At the ML-DFT-HSE06 level, a Mo-on-Ta substitution (MoTa) in Bi7Ta3O18 (P1) (remark: further charges may be stable) shows an ε(0/-1) − Ev of 2.94 eV.
According to an ML model of a learned potential, amorphous arsenic-selenium-sulfur (21 at.% As, 67 at.% Se and 12 at.% S) has a volumetric mass density of 3.93 g/cm^3.